Machine-learning estimates, not calculations

ML-DFT-HSE06 predicts that the As-Zn pair (As_Si–Zn_C) in 4H-SiC [#186] (remark: shallow levels aren't counted) has a (2+/+) double donor level above the valence band of 0.14 eV.